Machine-learning estimates, not calculations

ML-predicted HSE06 predicts that the Ba–C complex (Ba_Hf–C_i) in HfO2 (Pca21) has a binding energy of the complex for (Ba_Hf-C_i)²⁻ formed from Ba_Hf²⁻ + C_i⁰ (energy released on pairing) of 0.7 eV.

ML-predicted HSE06 predicts that the Fe–Nb complex (Fe_Ga–Nb_Ga) in hexagonal GaN has a binding energy of the complex for EF at midgap (energy released on pairing) of 0.13 eV.

ML-estimated HSE06 gives the O–Co complex (O_Si–Co_i) in 4H-SiC (P63mc) a binding energy of the complex for (O_Si-Co_i)²⁺ formed from O_Si⁺ + Co_i⁺ (energy released on pairing) of 0.99 eV.

estimated HSE06 gives the Ca–Ga complex (Ca_Si–Ga_Si) in alpha-quartz SiO2 (P3221) a binding energy of the complex for (Ca_Si-Ga_Si)³⁻ formed from Ca_Si²⁻ + Ga_Si⁻ (energy released on pairing) of -1.95 eV.

ML-estimated HSE06 predicts that the Li–Fe complex (Li_Al–Fe_i) in wurtzite AlN (P63mc) has a binding energy of the complex for (Li_Al-Fe_i)²⁻ formed from Li_Al²⁻ + Fe_i⁰ (energy released on pairing) of 0.59 eV.

ML-predicted HSE06 gives the F–F complex (F_O–F_i) in β-Ga2O3 a binding energy of the complex for (F_O-F_i)²⁺ formed from F_O⁺ + F_i⁺ (energy released on pairing) of -0.02 eV.